Output of a DFT surrogate for possibly hypothetical materials.

Crystal & Symmetry & Case & Method & Remark & Result \\
\hline
Nb$_{4}$N$_{5}$ on a ZnO(0001) substrate & - & - & ML-r2SCAN with HSE06 band edges & this method failed a lab check & electron barrier -0.4 eV \\
TaRu(110) (P4/mmm)/Li$_{3}$Sb(100) (Fm$\bar{3}$m) contact & - & - & ML-r2SCAN+rVV10 with HSE06 band edges & this method failed a lab check & electron barrier 0.5 eV \\
Sc2Pt2Ga & C2/c & - & ML-r2SCAN meta-GGA & - & phonon-limited resistivity at 300 K 59 μΩ cm \\
In1 O6 Y3 & R$\bar{3}$ & (11$\bar{2}$0) slab & ML-r2SCAN meta-GGA & - & surface energy 1.4 J/m² \\
SiF4 & C2/c & (110) surface & ML-r2SCAN+rVV10 & - & surface energy 0.1 J/m² \\
Mg15In4Al & P4/mmm & - & ML-r2SCAN meta-GGA & - & shear modulus 24 GPa \\
Sr3GaP3 & P63/m & (0001) surface & ML-r2SCAN meta-GGA & - & surface energy 0.5 J/m² \\
ZrCo & Cmcm & Co and Zr on each other's sites, charge: 0 & ML-r2SCAN+rVV10 & - & energy to exchange two nearby atoms 3.4 eV \\
Ga1 In1 Sn1 & Pnma & - & ML-r2SCAN meta-GGA & - & formation energy 0.1 eV per atom \\
In1 Mo1 O6 Sc1 & Imma & at T = 300 K & ML-r2SCAN meta-GGA & - & isotopically pure lattice thermal conductivity 4 W/(m K) \\
V3Ga2O8 & C2221 & - & ML-r2SCAN+U & - & predicted band gap 0.8 eV \\
ordered TlInSe$_{0.5}$S$_{1.5}$ & Fmm2 & - & ML-HSE06 hybrid DFT & - & predicted band gap 1.3 eV \\